Rough figures, taken from calculations and perturbed at random

monoclinic HfO2 (P21/c), Lu on Hf's site next to S on O's site
functional: approximate HSE
remark: the host may rearrange around Lu_Hf–S_O(+5); Lu_Hf–S_O(+5) may not be converged; a level of Lu_Hf–S_O may be missing
transition level below conduction band (+5/+3): 4.84 eV

diamond cubic Si (Fd-3m), P on Si's site next to Sb on Si's site
functional: approximate HSE
binding energy (positive if they attract) (between neutral defects): 0.79 eV